These calculated values have been blurred a little, so none is exact

3C-SiC, V_Si-H_i complex; approximate HSE06 (remark: v_Si–H_i can rearrange into a lower defect; v_Si can rearrange into a lower defect); stabilization energy of the pair in v_Si(0) + H_i(-1) → v_Si–H_i(-1) 4.45 eV